Estimated by a model fitted to DFT

Crystal & Method & Remark & Work of separation [J/m^2] \\
\hline
Pm-3n Cr3Si(100) on P42/mcm AgTaF6(001) & ML-estimated r²SCAN+rVV10 & this method failed a lab check: work of separation & 1.5 \\